Estimated by a model fitted to DFT

monoclinic hafnium dioxide, Zr-for-Hf substitution paired with a H interstitial defect (Zr_Hf–Hᵢ) | ML-HSE06 (remark: shallow levels aren't counted) | transition level ε(1+/1−) measured from the VBM 4 eV
monoclinic zirconium oxide in P2₁/c, Mo-for-Zr substitution paired with a K interstitial defect (Mo_Zr–Kᵢ) | estimated HSE06 (remark: shallow levels aren't counted) | transition level ε(2+/1+) measured from the VBM 3.05 eV
α-Al2O3 in R-3c, Be on Al's site next to Hf on Al's site | ML-predicted HSE06 (remark: shallow levels aren't counted) | transition level ε(1+/0) measured from the VBM 0.74 eV